Machine-learning estimates, not calculations

Compound	Functional	Remark	Work of separation [J/m2]
Nb3Al2C(100) on a HfN(100) substrate	estimated r²SCAN+rVV10	-	3.43
ScPt3(100) on a hexagonal CuAlO2(10-10) substrate	estimated r²SCAN+rVV10	this method failed a lab check: work of separation	1.73
Ta2Ni(110) on a Cs2O(0001) substrate	estimated r²SCAN+rVV10	this method failed a lab check: work of separation	0.64
Pm-3m LaB6(111) on Pbcm CaNb2O4(010)	estimated r²SCAN+rVV10	this method failed a lab check: work of separation	1.03